Properties predicted by machine learning for possibly hypothetical materials (not simulated directly):

We ran ML-hybrid DFT (HSE06) on ordered Ca$_{0.5}$Sr$_{0.5}$F$_{2}$ (space group I4/mcm, no. 140) and found that its electronic permittivity is 2.12. We ran ML-r²SCAN and r²SCAN+rVV10 on PbBiCu4FeS6 (space group Pmc21) and found that its electronic permittivity is 13.3. When Y$_{5}$W$_{2}$O$_{12}$ (space group C2/m, no. 12) is calculated with ML-hybrid DFT (HSE06), the electronic permittivity is 4.51. When Sr$_{2}$Be$_{3}$Cu$_{2}$O$_{8}$ (space group I4/m, no. 87) is calculated with ML-r²SCAN+U and HSE06, the electronic permittivity is 4.47. When CsLiO (space group P4/nmm) is calculated with ML-DFT (r2SCAN), the electronic permittivity by r2SCAN is 3.55. When Ra2CaTe3O12 (space group R-3m) is calculated with ML-hybrid DFT (HSE06), the electronic permittivity is 3.41. When SrBe$_{2}$Ge$_{2}$O$_{7}$ (space group Pmn2$_{1}$, no. 31) is calculated with ML-DFT (r2SCAN), the electronic permittivity is 3.07. When Tb$_{2}$OS$_{2}$ (space group P2$_{1}$/c, no. 14) is calculated with ML-DFT (r2SCAN), the electronic permittivity is 5.81. When CsLiPbF6 (space group P312) is calculated with ML-DFT (r2SCAN), the electronic permittivity is 2.08. We ran ML-DFT (r2SCAN) on Bi$_{2}$ZrO$_{5}$ (space group P2, no. 3) and found that its electronic permittivity is 5.39. When GaClF$_{2}$ (space group P4/ncc, no. 130) is calculated with ML-DFT (r2SCAN), the electronic permittivity by r2SCAN is 2.67. When Ba6SnO8 (space group Fm-3m) is calculated with ML-DFT (r2SCAN), the electronic permittivity is 3.69. When RbOSi·Si$_{2}$O (space group Cmc2$_{1}$, no. 36) is calculated with ML-hybrid DFT (HSE06), the electronic permittivity is 4.74. When Li$_{2}$ScInCl$_{6}$ (space group R$\bar{3}$, no. 148) is calculated with ML-DFT (r2SCAN), the electronic permittivity by r2SCAN is 3.38. When K2GeTe3 (space group C2/m) is calculated with ML-DFT (r2SCAN), the electronic permittivity by r2SCAN is 5.46. We ran ML-hybrid DFT (HSE06) on Y2TiSnO7 (space group Imma) and found that its electronic permittivity is 4.25.